# Estimates from a network trained on simulations for known or invented materials

ML-r²SCAN+rVV10 gives a dilute Co impurity in carbon (P63/mmc, hexagonal) a ΔH_sol (elemental solute reference) of 5.32 eV.
ML-r2SCAN gives Sc6Ga3Ru2Rh5 (F-43m, cubic) a plasma frequency of 2.32 eV.
ML-r2SCAN gives Hf2ZrSi2 (P4/mbm, tetragonal) an estimated E_gap of 0.00 eV.
ML-HSE06 gives N on the O site (N_O) in Y3BiO7 (P-1, triclinic) (remark: further charges may be stable) an acceptor ionization energy (0/−) of 1.96 eV.
ML-r²SCAN+rVV10 gives 1L bismuth oxyiodide supported on titanium ditelluride an ideal work of separation (unrelaxed) of 0.22 J m⁻².
ML-r²SCAN with HSE06 band edges predicts that Pr on the La site (Pr_La) in La4Si2O7Se3 (I41/amd, tetragonal) (growth conditions giving the lowest defect formation energy) (remark: further charges may be stable) has a midgap formation energy of 0.03 eV.
ML-r2SCAN gives Co3Te4 (C2/m, monoclinic) a bulk modulus of 67 GPa.
ML-r2SCAN gives GeIrAs (P6222, hexagonal) an estimated E_gap of 0.00 eV.
ML-r2SCAN predicts that amorphous Zn0.36W0.29Al0.25In0.1O1.755 (remark: a learned potential made the glass) has an ε_s of 11.2.
ML-r2SCAN gives Li11Cu4 (Fm-3m, cubic) a shear modulus of elasticity of 10.9 GPa.
ML-r²SCAN+rVV10 with HSE06 band edges gives monolayer α-In2Se3 (octahedral In down) on Ag(111) (remark: this method failed a lab check) an n-SBH of -0.55 eV.
ML-r2SCAN predicts that the LiCrS2 (10-11) surface (P-3m1, trigonal) has an E_surf of 0.71 J m⁻².
ML-HSE06 with spin–orbit coupling gives a gallium nitride/In0.0625Al0.625Ga0.3125N heterostructure (substrate: Al0.1875Ga0.8125N(0001)) (remark: this method failed a lab check) a band offset CBM(In0.0625Al0.625Ga0.3125N) − CBM(GaN) of 0.52 eV.
ML-HSE06 predicts that the Fr2CrF5 (212) surface (P4/mmm, tetragonal) (from the bulk band edges) has an ionization potential of 6.34 eV.
ML-r²SCAN with hybrid band edges predicts that amorphous N0.7Si0.3O2.35/4H-SiC (remark: a learned potential made the glass; this method failed a lab check) has a CBO (barrier for electrons) of 2.31 eV.
ML-r²SCAN+U predicts that the VCrGa4O9 (201) surface (C2/m, monoclinic) has an E_surf of 1.31 J m⁻².
ML-r2SCAN gives the YNb2GaO7 (0001) surface (R3m, rhombohedral) (from the bulk band edges) an ionization potential of 5.54 eV.
ML-r2SCAN predicts that the crystalline Zr3VN4/amorphous alumina interface, interfacial oxygen 4.5 nm⁻² (remark: a learned potential made the glass; this method failed a lab check) has a WF_eff of 4.64 eV.
ML-r²SCAN+rVV10 predicts that amorphous Mg0.45Sn0.42Al0.09Zn0.04O1.465 (remark: a learned potential made the glass) has an elastic modulus of 132 GPa.
ML-r2SCAN gives Nb6Sn3C4 (P63/mmc, hexagonal) a shear modulus of elasticity of 83 GPa.
ML-HSE06 predicts that Ba4Na6Si3H4S11 (Cmc21) has a high-frequency relative permittivity of 3.84.
ML-r2SCAN predicts that the BaCaF4 (111) surface (P4/mmm, tetragonal) (from the bulk band edges) has an ionization potential of 7.83 eV.
ML-r2SCAN gives Sc5Ir2Sn (I4/mcm, tetragonal) an E_form of -0.84 eV atom⁻¹.
ML-r²SCAN+rVV10 gives amorphous Zr0.39Hf0.27Ta0.26Si0.08O2.13 (remark: a learned potential made the glass) an elastic modulus of 120 GPa.